According to ML-r2SCAN+rVV10, triclinic Zn<sub>4</sub>Co<sub>3</sub>Hg<sub>36</sub>H<sub>24</sub>Au<sub>8</sub> in P-1, No. 2 has a bulk modulus B of 40.0 GPa.
According to ML-r2SCAN+rVV10 with HSE06 band edges, the PdBi<sub>2</sub>–monolayer PdSe<sub>2</sub> interface (remark: this method failed a lab check) has an electron barrier height of 0.62 eV.
At the ML-BEEF-vdW, on RPBE's structures level, the (110) surface plane of tetragonal potassium indium oxide (K<sub>7</sub>In<sub>3</sub>O<sub>2</sub>) in I4/mmm, No. 139 shows a H adsorption energy (BEEF-vdW) of -0.28 eV.
According to ML-r2SCAN+rVV10, trigonal AlZnSbTe in P3m1, No. 156 has a ΔE<sub>f</sub> of -0.37 eV atom⁻¹.
According to ML-HSE06, monoclinic Ho<sub>2</sub>Si<sub>4</sub>CN<sub>6</sub> in P2<sub>1</sub>/c, No. 14 (remark: 4f levels left out) has an estimated energy gap of 4.46 eV.
At the ML-HSE06 level, Cl on O's site in SrCrO3 in P4/mbm (remark: further charges may be stable) shows an ε(0/-) − E<sub>v</sub> of 1.97 eV.
At the ML-r2SCAN+rVV10 level, rhombohedral magnesium platinum oxide (MgPt<sub>3</sub>O<sub>8</sub>) in R-3m, No. 166 shows a bulk modulus B of 84 GPa.
At the ML-r2SCAN level, the (In_Ti + Ti_In) defect complex in hexagonal Ti<sub>2</sub>InRu intermetallic in P6<sub>3</sub>/mmc, No. 194 (charge: 0) shows a defect formation energy E<sub>form</sub> of a closely spaced antisite pair of 1.19 eV.
According to ML-r2SCAN+rVV10, W–In–Sn–O glass (17.9 at.% W, 6.8 at.% In, 3.7 at.% Sn and 71.5 at.% O) (remark: a learned potential made the glass) has an E-modulus of 50.2 GPa.
At the ML-r2SCAN level, crystalline AgCd on amorphous Al2O3 (remark: a learned potential made the glass) shows a W<sub>sep</sub> (unrelaxed) of 0.53 J/m^2.
According to ML-r2SCAN, monoclinic Pd<sub>8</sub>CoSn<sub>2</sub> intermetallic in C2/m, No. 12 has an unscreened plasma frequency of 4.08 eV.
According to ML-r2SCAN+rVV10 with HSE06 band edges, Br on S's site in Bi4Se3S3 in Pmc21 (in the growth that favours it most) (remark: further charges may be stable) has a formation energy ΔE<sub>f</sub> with the Fermi level at the center of the bandgap of -0.27 eV.
At the ML-r2SCAN level, monoclinic thallium gallium sulfide (TlGaS<sub>2</sub>) in Cc, No. 9 shows an ε<sub>elec</sub> from r2SCAN of 6.58.
At the ML-HSE06 + SOC level, Zn0.25Cd0.75Se/Cd0.4375Mg0.5625Se on InP(001) (remark: this method failed a lab check) shows an E<sub>c</sub>(Cd<sub>0.4375</sub>Mg<sub>0.5625</sub>Se) - E<sub>c</sub>(Zn<sub>0.25</sub>Cd<sub>0.75</sub>Se) of 0.51 eV.
According to ML-HSE06, monoclinic rubidium manganese gallium sulfide (RbMnGaS<sub>4</sub>) in P2<sub>1</sub>/m, No. 11 has an estimated energy gap of 0.39 eV.
According to ML-r2SCAN, Ti3Cu5Pd4Au10 in P3121 has a resistivity ρ at 300 K of 33.9 μΩ·cm.